Surrogate-model predictions for known or invented materials:

O<sub>9</sub>Si<sub>4</sub>Sr [C2/m], silicon vacancy migration, ion charge: 2, path: the easiest
functional: ML-HSE06 on a learned potential's paths
diffusion barrier: 1.88 eV

CsTe<sub>2</sub>Tl [I4/mcm], interstitial tellurium diffusion, path: the easiest
functional: ML-r2SCAN on a learned potential's paths
diffusion barrier: 0.34 eV

Ba3IrO5 [C2/m], O migration by the vacancy mechanism, charge: 1, path: the easiest
functional: ML-HSE06 on a learned potential's paths
diffusion barrier: 1.21 eV

Sr2Bi2O7 [Imma], Sr migration by the interstitial mechanism, charge: 2, path: the easiest
functional: ML-r2SCAN on a learned potential's paths
diffusion barrier: 0.54 eV

Bi<sub>2</sub>S<sub>3</sub> [R-3m], bismuth vacancy migration, ion charge: 3, path: the easiest
functional: ML-HSE06 on a learned potential's paths
diffusion barrier: 1.19 eV

Cl<sub>12</sub>Sb<sub>2</sub>Zn [P-1], interstitial zinc diffusion, ion charge: 2, path: the easiest
functional: ML-HSE06 on a learned potential's paths
diffusion barrier: 1.00 eV

Br<sub>5</sub>K<sub>2</sub>NORu [Pnma], potassium vacancy migration, ion charge: 1, path: the easiest
functional: ML-r2SCAN+rVV10 on a learned potential's paths
diffusion barrier: 0.56 eV

Be<sub>4</sub>La<sub>3</sub>O<sub>14</sub>RhSi<sub>2</sub> [P-1], oxygen vacancy migration, ion charge: -2, path: the easiest
functional: ML-HSE06 on a learned potential's paths
diffusion barrier: 0.98 eV